ML estimates for real and hypothetical materials

[ML-r2SCAN] a-Al2O3/crystalline IrNi interface, interfacial oxygen 4.5 nm⁻² (remark: a learned potential made the glass): unrelaxed work of adhesion = 1.56 J m⁻²